# Machine-learning estimates (not calculations)

ML-r²SCAN run on SnSe₂O₈ [P2₁3] finished: piezoelectric coefficient d33 maximized over crystal orientation = 2.3 pC/N
ML-r²SCAN run on Nb₄Zn₃Si₃As₃S₈ [I4̄2m] finished: F_vib including zero-point energy at 1000 K = -303 meV per atom
ML-r²SCAN run on Ba₃Sc₄Sn₄ [Immm] finished: interconnect figure of merit ρλ = 70 ×10⁻¹⁶ Ω m²
ML-r²SCAN run on SGe₇ [P4̄3m] finished: universal anisotropy = 0.31
ML-r2SCAN and r2SCAN+rVV10 run on calcium pyroselenite [Pbcn] finished: αe = 12.7 Å³ per formula unit
ML-r²SCAN run on Ba4Y4Si3Sn4Ge [P1] finished: real part of the dielectric constant at a wavelength of 633 nm = 7.0
ML-r²SCAN run on La2SnCo2 [Immm] finished: DOS at EF with SOC = 0.617 per eV per atom
ML-r²SCAN run on La2Nb25V3C12N18 [Cm] finished: T_Debye = 675 K
ML-r2SCAN shifted to the HSE06 gap run on Rb₂AgYF₆ [C2/c] finished: direct optical absorption coefficient α at λ = 589 nm = 0.0 per μm
ML-r2SCAN+SOC run on CaScAu₃S₄ [Pc] finished: hole-band spin splitting = 6.43 meV
ML-r2SCAN+rVV10 and r2SCAN run on Li₂ZnSe₂ [P3m1] finished: highest electromechanical coupling constant K² (thickness mode) = 3.16 %
ML-r2SCAN+rVV10 run on La₈P₃Se₄S [R3̄m] finished: C13 = 57 GPa
ML-r²SCAN run on Pd2Cu2Zn3 [Cmmm] finished: interband part of Im ε(ω) at a photon energy of 5 eV = 6.06
ML-r²SCAN run on Na₃CuSe₂ [R3̄c] finished: binding energy E_pol of a hole polaron = 91 meV
ML-r²SCAN run on Sr₂Ni₂In [Immm] finished: spectral reflectance R(λ) at 650 nm = 55.8 %
ML-r²SCAN run on SrTaTiGa8Cu6 [P63/mmc] finished: maximum Drude plasma frequency = 3.91 eV